# Approximate values from a learned model for materials that may not exist (not first-principles results)

ML-r2SCAN+rVV10 predicts that a-Se0.58As0.22Ga0.2 (remark: a learned potential made the glass) has a Young's modulus of 23.3 GPa.
ML-r2SCAN+rVV10 gives amorphous Te65Al25In10 oxide (remark: a learned potential made the glass) a Young's modulus of 55 GPa.
ML-r2SCAN+rVV10 gives amorphous Sn54N22Pb19B5 oxide (remark: a learned potential made the glass) a Young's modulus of 65 GPa.
ML-r2SCAN+rVV10 predicts that amorphous Hf53Si29B18 oxide (remark: a learned potential made the glass) has a Young's modulus of 96 GPa.
ML-r2SCAN+rVV10 predicts that a-Hf0.46Si0.46Ti0.08Ox (remark: a learned potential made the glass) has a Young's modulus of 94 GPa.
ML-r2SCAN+rVV10 predicts that a-Hf0.65Zr0.25B0.1O1.95 (remark: a learned potential made the glass) has a Young's modulus of 141 GPa.
ML-r2SCAN+rVV10 predicts that a-S0.62Te0.18Sb0.16Ge0.04 (remark: a learned potential made the glass) has a Young's modulus of 17.3 GPa.
ML-r2SCAN+rVV10 predicts that a-Zr0.49B0.27Al0.24O1.75 (remark: a learned potential made the glass) has a Young's modulus of 120 GPa.